Estimates, from a fitted model

For each compound: ML-estimated polycrystalline bulk modulus [GPa]; ML-estimated characteristic Debye temperature [K]; ML-estimated heat conductivity [W/(m K)]; ML-estimated average atomic volume [Å³]
LiYCl4: 28.7, 242, 1.4, 23.9
Ni2Mo3C0.8N0.2: 323, 499, 12, 12.13
CoClO: 38.0, 292, 6.2, 15.69
HoB2BrO4 (space group P-1): 75, 364, 3.4, 13.56
lanthanum oxide LaO2: 146, 412, 6.0, 14.99
CaC2O2: 63, 413, 3.8, 12.63
EuPd3Si0.456Ge0.024: 116, 214, 18, 17.62
RbV3H2O9 (space group #2): 29.4, 309, 1.6, 13.31
K3Cr3Ga2As6O24: 48.8, 378, 2.5, 14.05
calcium hafnium oxide Ca3Hf2O7: 142, 502, 2.9, 13.14
Ba0.92Ni4Sb8.27Sn3.73: 79, 264, 14, 23.5
Si4C: 130, 754, 53, 15.41
tin palladium sulfide SnPdS2 (space group #47): 62, 232, 2.9, 20.6
Yb4Bi5P3O21: 94, 331, 2.2, 13.53
sodium samarium arsenide Na3SmAs2: 38.0, 283, 1.7, 24.0
Gd0.95Er0.05As: 80, 283, 3.7, 25.2
Sn3As1.84P0.16: 51, 228, 16, 24.8
nickel lead iodide NiPbI6: 13.3, 108, 0.54, 37.7
cobalt zinc oxide Co0.45Zn0.55O: 168, 461, 5.9, 10.37
lead magnesium rhodium oxide Pb3MgRhO6: 93, 268, 1.3, 14.23
AgSe4Au: 37.0, 181, 1.0, 23.1
copper silicide CuSi: 119, 431, 46, 14.02
Hf5Mn4Al: 132, 306, 12, 17.01
manganese niobium oxide Mn3Nb2O8: 150, 462, 2.7, 11.61